Crystal & Symmetry & System & Theory & Result \\
\hline
CdGa$_2$SiP$_4$ & I$\bar{4}$2m, tetragonal & temperature: 300 & ML-DFT (r2SCAN) & κ$_L$ (avg., isotopically pure, 300 K, r2SCAN-BTE) 23.7 W/(m K) \\
MgCrSe(PO4)2F2 & P-1 & at 300 K & ML-r2SCAN+U & κ$_{lat}$ without phonon-isotope scattering 3.9 W/(m K) \\
La$_3$NdSc$_4$O$_{12}$ & Pm, monoclinic & at 300 K & ML-DFT (r2SCAN) & κ$_{lat}$ without phonon-isotope scattering 4.0 W/(m K) \\
CoNi$_4$SnO$_7$ & C2, monoclinic & at 300 K & ML-r2SCAN+U & κ$_{lat}$ without phonon-isotope scattering 15.0 W/(m K) \\
Al$_2$TaVN$_4$ & Pmmn, orthorhombic & temperature: 300 & ML-DFT (r2SCAN) & κ$_L$ (avg., isotopically pure, 300 K, r2SCAN-BTE) 44 W/(m K) \\
CaZnGe$_2$As$_4$ & I$\bar{4}$, tetragonal & at 300 K & ML-DFT (r2SCAN) & κ$_{lat}$ without phonon-isotope scattering 1.49 W/(m K) \\
NaZnSb & P6$_3$/mmc, hexagonal & at 300 K & ML-DFT (r2SCAN) & κ$_{lat}$ without phonon-isotope scattering 2.15 W/(m K) \\
LaBiTm$_2$O$_6$ & Imm2, orthorhombic & at 300 K & ML-DFT (r2SCAN) & κ$_{lat}$ without phonon-isotope scattering 2.71 W/(m K) \\
W3MoSe8 & P-6m2 & at 300 K & ML-r2SCAN+rVV10 & κ$_{lat}$ without phonon-isotope scattering 42 W/(m K) \\
Rb$_3$Zn$_7$TlGe$_6$Sb$_{10}$ & R3c, rhombohedral & temperature: 300 & ML-DFT (r2SCAN) & κ$_L$ (avg., isotopically pure, 300 K, r2SCAN-BTE) 0.49 W/(m K) \\
Cs$_2$SnBi$_2$ & Ibam, orthorhombic & at 300 K & ML-r2SCAN+rVV10 & κ$_{lat}$ without phonon-isotope scattering 0.50 W/(m K) \\
AgCuVO$_4$ & Pnma, orthorhombic & at 300 K & ML-DFT (r2SCAN) & κ$_{lat}$ without phonon-isotope scattering 1.73 W/(m K) \\
PbUSn$_2$S$_6$ & Pmm2, orthorhombic & - & ML-r2SCAN+rVV10 & κ$_L$ (avg., isotopically pure, 300 K, r2SCAN-BTE) 1.02 W/(m K) \\
ThSeS & Pnma, orthorhombic & at 300 K & ML-DFT (r2SCAN) & κ$_{lat}$ without phonon-isotope scattering 2.46 W/(m K) \\
AgHg$_2$InS$_4$ & P1, triclinic & - & ML-DFT (r2SCAN) & κ$_L$ (avg., isotopically pure, 300 K, r2SCAN-BTE) 0.41 W/(m K) \\
Sr3ZrSe5 & Fmmm & at 300 K & ML-DFT (r2SCAN) & κ$_{lat}$ without phonon-isotope scattering 1.54 W/(m K) \\